tetragonal Ga4GeP3(114) in P-4m2; ML-PBEsol; surface energy: 0.82 J/m2
orthorhombic LaAcO3(010) in Pnma; ML-r²SCAN; surface energy: 0.93 J/m2
tetragonal Mg4InSn5(113) in P4/mmm; ML-r²SCAN; surface energy: 0.45 J/m2
YNi6As4 in P-6m2, (10-10) surface; ML-r²SCAN; surface energy: 1.05 J/m2